Surrogate-model predictions

| Compound | Symmetry | System | Theory | Remark | Result |
|---|---|---|---|---|---|
| β-silicon carbide | - | Be–Fe complex (Be_Si–Fe_Si) | surrogate HSE06 | shallow levels aren't counted | donor level (1+/0) above Ev 0.08 eV |
| baddeleyite-type hafnia | - | Fe–H complex (Fe_i–H_i) | estimated HSE06 | shallow levels aren't counted | double acceptor level (1-/2-) above Ev 5.63 eV |
| wurtzite gallium(III) nitride | P63mc, #186 | B–Cl complex (B_Ga–Cl_N) | ML-HSE06 | - | association energy (isolated defects minus complex) for B_Ga⁰ + Cl_N⁰ -> (B_Ga-Cl_N)⁰ 1.26 eV |